Gd1 In2 (P6_3/mmc, hexagonal) by ML-r2SCAN+rVV10 → B_0 64 GPa
Al2 C1 N2 Sb1 Zr3 (P4/mmm, tetragonal), (110)-oriented surface by ML-DFT (r2SCAN) → surface energy γ 0.94 J/m²
interface between a-Sc0.8Si0.2O1.16N0.29 and GaN by ML-r2SCAN with hybrid band edges (remark: a learned potential made the glass; this method failed a lab check) → conduction band lineup (Sc0.8Si0.2O1.16N0.29 measured from GaN) 1.81 eV
In0.1875Al0.1875Ga0.625Sb/Al0.3125Ga0.6875As0.375Sb0.625 heterojunction, coherently strained to (001)-oriented GaSb by ML-HSE06 with spin–orbit coupling (remark: this method failed a lab check) → valence band lineup (In0.1875Al0.1875Ga0.625Sb measured from Al0.3125Ga0.6875As0.375Sb0.625) 0.19 eV